About these data: all values are estimated by a machine-learned model of the named method and are neither calculated nor measured. Some random noise has been added.

Q: What is the surrogate HSE06 binding energy (neutral defects, positive = bound) for Cr on Ge's site next to N on Ge's site in diamond-cubic Ge (Fd-3m)? A: 2.3 eV.
Question: For a vacant site bordered by one Bi and two Mg in substitutional positions in diamond-cubic Ge (remark: all defects neutral), what is the overall binding energy in surrogate HSE06? Answer: about 4.0 eV.
The surrogate HSE06 pairing energy (energy cost of separating the pair) for neutral defects for F_Ge–O_i in zinc-blende SiGe (alloy with ordered site occupancy) is 3.0 eV.
As for the (Br_{Si}–Al_{i}) defect complex in zinc-blende Si0.5Ge0.5 (ordered alloy), the E_b for neutral defects (> 0 is attractive) with surrogate HSE06 comes out at 3.0 eV.
The surrogate HSE06 value of the interstitial binding energy (relative to the existing neutral cluster and a distant neutral interstitial, positive if bound) for the defect in silicon-I made by adding an extra O atom between lattice sites to a cluster of one Ge substituted next to a vacancy is 2.3 eV.
Checked the surrogate HSE06 interstitial trapping energy for the Cr_i defect attached to a complex of one vacancy and four Bi on adjoining lattice sites in Si-I (remark: all defects neutral) and got about 0.7 eV.
With the surrogate HSE06 functional, the pair binding energy for neutral pair from neutral constituents (isolated defects minus complex) for Pd on Ge's site next to interstitial Mn in zinc-blende SiGe (F-43m, an ordered alloy) works out to about 1.6 eV.
The complex binding energy (positive = bound) for neutral pair from neutral constituents obtained with surrogate HSE06 for Sc on Ge's site next to interstitial Sc in zinc-blende SiGe (F-43m, an ordered alloy) is 2.4 eV.
The attachment energy (one extra neutral interstitial joining a neutral cluster, positive if bound) that surrogate HSE06 assigns to interstitial Hf added to the vacancy-dopant cluster GaV in diamond cubic silicon is 3.14 eV.
According to surrogate HSE06, the Eb (neutral defects, energy cost of separating the pair) for substitutional niobium complexed with substitutional ruthenium in Si equals 2.0 eV.
The E_bind (neutral pair from neutral constituents, > 0 is attractive) for a substitutional tungsten impurity at the silicon site complexed with a substitutional sulfur impurity at the germanium site in zinc-blende SiGe (F4̄3m, alloy in an ordered configuration), according to surrogate HSE06, is 2.3 eV.
Within surrogate HSE06, the binding energy E_b (positive means attraction) for neutral defects for a nearest-neighbor Fe_i–Co_i pair in diamond cubic elemental silicon comes to 1.2 eV.
Our surrogate HSE06 estimate of the E_b for neutral pair from neutral constituents (isolated defects minus complex) for Co on Si's site next to interstitial W in zinc-blende SiGe (F-43m, an ordered alloy) is 2.01 eV.
In this work, the binding energy of the complex (isolated defects minus complex) for neutral pair from neutral constituents for a Li(Si)-W(Si) pair in zinc-blende Si₀.₅Ge₀.₅ (compositionally ordered alloy) at the surrogate HSE06 level is 0.7 eV.
Surrogate HSE06 | the silver-zirconium pair (Ag$_{Ge}$–Zr$_{Si}$) in zinc-blende SiGe (atomically ordered alloy) | pairing energy for neutral pair from neutral constituents (energy cost of separating the pair) | 1.2 eV
If you need the interstitial binding energy (relative to the existing neutral cluster and a distant neutral interstitial, positive if bound) for one Ti atom in an interstitial position bound to a cluster of three Ga substituted next to a vacancy in germanium, surrogate HSE06 gives 2.5 eV.
